Output of a DFT surrogate for materials that may not exist (not simulated directly)

Compound; Space group; Theory; Result
PbGe₂O₆(10-13) surface; No. 150; ML-r2SCAN+U; VBM depth below vacuum 7.52 eV
Sc₃Ca₂S₆; No. 12; ML-r²SCAN; shear modulus G 46.6 GPa